Estimated by a model fitted to DFT

{"formula": "monoclinic HfO2", "sg": "P21/c", "case": "complex of boron at a hafnium site and an Y_Hf substitution", "xc": "estimated HSE06", "neutral complex dissociation energy [eV]": 1.6}
{"formula": "4H-SiC", "case": "complex of Bi in place of one Si atom and a P atom occupying a C site", "xc": "surrogate HSE06", "binding energy (positive if they attract) (Bi_Si(-1) + P_C(+1) → Bi_Si–P_C(0)) [eV]": 0.58}